Predictions of a model fitted to DFT (not first-principles results):

[ML-HSE06] RbSr₂AmO₅ in Immm: estimated band gap = 2.75 eV
[ML-DD-r2SCANH] MgGe₂O₅ in Cmme: estimated band gap = 6.08 eV
[ML-HSE06] Al12H14F6N2 in P-1: estimated band gap = 1.46 eV
[ML-HSE06 with spin-orbit coupling] magnesium chromate (MgCrO₄) in Pnma: estimated band gap = 3.87 eV
[ML-HSEsol] SrZnScGaO₅ in Cm: estimated band gap = 3.94 eV
[ML-HSE06] NaLiSnGeSe₄ in Cm: estimated band gap = 1.86 eV
[ML-HSE06] As₃PoCl₇ in P3m1: estimated band gap = 2.67 eV
[ML-HSE06] MoIr₃Sb₁₂ in R3̄: estimated band gap = 0.00 eV
[ML-HSE06] Sr₃Np₄O₁₆ in P4̄: estimated band gap = 2.66 eV
[ML-HSE06] Na3Ga3TeSe5Cl6 in P-1: estimated band gap = 2.59 eV
[ML-HSE06+D3] ScSbO₂Se in Pnma: estimated band gap = 2.19 eV
[ML-HSE06] Rb₂Pt₂O₅ in C2/c: estimated band gap = 2.69 eV
[ML-HSE06] Nb₂CS in P1: estimated band gap = 0.00 eV
[ML-HSE06] ThCO₄ in Pnma: estimated band gap = 6.64 eV
[ML-HSE06] CuCrB₃ in Cmcm: estimated band gap = 0.00 eV
[ML-HSE06] NaAsZrSe3 in P21/m: estimated band gap = 1.00 eV
[ML-HSE06] CrCo₄Si₃ in P4/mmm: estimated band gap = 0.00 eV
[ML-HSE06] SrCaO2 in P4/mmm: estimated band gap = 4.88 eV
[ML-HSE06] LuBiPCl₃ in P3̄: estimated band gap = 1.85 eV
[ML-HSE06] K5CoO2Se in P4/mmm: estimated band gap = 2.32 eV
[ML-HSE06] Cd₂BeTe₂I₂ in C2: estimated band gap = 2.75 eV
[ML-HSE06] SiCO₄ in Pmn2₁: estimated band gap = 7.85 eV
[ML-HSE06] Ga₄Sb₃As₃S₁₅ in P1̄: estimated band gap = 2.53 eV
[ML-HSE06+D3] AgScSbS4 in Imma: estimated band gap = 0.00 eV
[ML-HSE06] Ca₃PdO in C2/c: estimated band gap = 0.00 eV
[ML-HSE06] C₆H₁₆O₄SSn in P1̄: estimated band gap = 6.06 eV
[ML-HSE06] Si3C2O2 in P-4m2: estimated band gap = 2.50 eV
[ML-HSE06] Ba2Gd3Ga6H7O19 in P-1: estimated band gap = 5.50 eV
[ML-HSE06] NaTmGe in Pnma (remark: 4f levels left out): estimated band gap = 0.62 eV
[ML-HSE06] Ca₂AmTaO₆ in I4/m: estimated band gap = 2.93 eV
[ML-HSE06] BeSiN2 in Pna21: estimated band gap = 6.66 eV
[ML-HSE06] K₃Y₃AgMg₃HgAlSe₅S₇ in P1: estimated band gap = 2.56 eV